Approximate values: calculated results with some random noise added.

With the approximate HSE06 functional, the peak energy of the highest guest-atom jump for migration of the Zr_Al–V_Al pair in AlN (aluminium nitride) (-2 charge state) works out to 1.1 eV.
We report the approximate r2SCAN peak energy of the highest guest-atom jump for migration of the Cl_O–V_O pair in tetragonal TiO2 (titanium(IV) oxide) (P4_2/mnm, tetragonal, rutile, +3 charge state) as 0.2 eV.
With approximate HSE06, the peak energy of the highest guest-atom jump for Si migration by the vacancy mechanism in Al2O3 (R-3c, corundum, on Al's site, paired with a vacancy of Al, charge -2) is about 2.75 eV.
Approximate r2SCAN predicts the peak energy of the highest guest-atom jump for migration of the Ti_Ni–V_Ni pair in orthorhombic NiSi (nickel monosilicide) (Pnma, orthorhombic, orthorhombic) (remark: The lowest form has the vacancy as far from the guest as the definition allows, so they may repel, and be kept together only by the definition) to be about 0.7 eV.
The approximate r2SCAN prediction for the peak energy of the highest guest-atom jump of vacancy-mediated vanadium diffusion on the Ti sublattice in TiN (titanium(III) nitride) is 3.4 eV.
